Throughout this document, values are a machine-learned model's estimates of what the named functional would produce, not calculations or measurements. Some random noise has been added.

Question: For interstitial B in the first coordination shell of As occupying one O site in litharge-type SnO, what is the pair binding energy (energy of the isolated neutral defects minus that of the neutral pair) in estimated HSE06? Answer: 1.31 eV.
If you need the pair binding strength (energy by which the neutral pair lies below its separate neutral constituents) for zinc-blende ZnS containing a single Br atom replacing S and a single Na interstitial as nearest neighbours, estimated HSE06 gives 0.7 eV.
For one Li atom in place of a host Si atom and a single Na atom replacing Si on neighbouring sites in silicon (remark: all defects neutral), estimated HSE06 gives the pair binding energy as 2.6 eV.
The overall cluster binding energy (all species neutral, positive when more stable than the fully separated parts) for a single In2NV defect in silicon, according to estimated HSE06, is 5.5 eV.
We report the estimated HSE06 pair binding strength (energy by which the neutral pair lies below its separate neutral constituents) for one Co atom in an interstitial position paired with a substitutional Zr atom at nearest-neighbour distance in germanium as 1.4 eV.
